Neural-network predictions for real and hypothetical materials

formula  method  remark  unrelaxed W_sep [J/m2]
Sn3Pt/a-Al2O3  ML-r²SCAN  a learned potential made the glass  0.4
AlIr on amorphous ZrO2  ML-r²SCAN  a learned potential made the glass  2.7
Hf3Ca/a-HfO2  ML-r²SCAN  a learned potential made the glass  3.0
V3W on amorphous ZrO2  ML-r²SCAN  a learned potential made the glass  3.8
Pt3Hf/a-HfSiO4  ML-r²SCAN  a learned potential made the glass  1.2
crystalline NbZr/a-SiO2  ML-r²SCAN  a learned potential made the glass  3.0
Ta3W/a-Al2O3  ML-r²SCAN  a learned potential made the glass  3.1
Co3Si/a-HfO2, with 7 O/nm² at the interface  ML-r²SCAN  a learned potential made the glass  2.9
Cd3Ni on amorphous HfO2 with 4.5 O/nm² between them  ML-r²SCAN  a learned potential made the glass  2.7
Cu3Ta/a-Al2O3  ML-r²SCAN  a learned potential made the glass  1.2
crystalline TcRh/a-HfO2, with 2 O/nm² at the interface  ML-r²SCAN  a learned potential made the glass  2.1
crystalline Pt3Ru/a-ZrO2  ML-r²SCAN  a learned potential made the glass  1.5
crystalline CuZrN2/a-HfO2  ML-r²SCAN  a learned potential made the glass  2.2
crystalline Ni3Ir/a-ZrO2, with 2 O/nm² at the interface  ML-r²SCAN  a learned potential made the glass  2.0
crystalline Nb3MgN4/a-ZrO2  ML-r²SCAN  a learned potential made the glass  2.2
crystalline Ti3MoN4 on amorphous HfSiO4  ML-r²SCAN  a learned potential made the glass  1.0
crystalline TiWN2 on amorphous SiO2  ML-r²SCAN  a learned potential made the glass  1.1
La3Zr/a-HfO2  ML-r²SCAN  a learned potential made the glass  3.2
crystalline V/a-HfSiO4  ML-r²SCAN  a learned potential made the glass  2.8
NiRu/a-SiO2  ML-r²SCAN  a learned potential made the glass  0.7
crystalline Zn/a-Al2O3  ML-r²SCAN  a learned potential made the glass  0.6
crystalline SiW on amorphous HfSiO4  ML-r²SCAN  a learned potential made the glass  1.0
crystalline TlZrN2/a-ZrO2  ML-r²SCAN  a learned potential made the glass  1.9
crystalline Tc3ZrC4/a-ZrO2, with 4.5 O/nm² at the interface  ML-r²SCAN  a learned potential made the glass  3.5
BiGa on amorphous Al2O3 with 4.5 O/nm² between them  ML-r²SCAN  a learned potential made the glass  2.0
Mo3Ca/a-ZrO2, with 4.5 O/nm² at the interface  ML-r²SCAN  a learned potential made the glass  3.2
SiMg/a-HfSiO4  ML-r²SCAN  a learned potential made the glass  1.7
MnSc/a-HfO2  ML-r²SCAN  a learned potential made the glass  3.7
crystalline Hf3Al/a-HfSiO4  ML-r²SCAN  a learned potential made the glass  3.0
crystalline Ti3TaC4/a-HfO2, with 4.5 O/nm² at the interface  ML-r²SCAN  a learned potential made the glass  3.4
GaSr on amorphous HfO2  ML-r²SCAN  a learned potential made the glass  2.3
crystalline W3YN4 on amorphous HfO2  ML-r²SCAN  a learned potential made the glass  2.1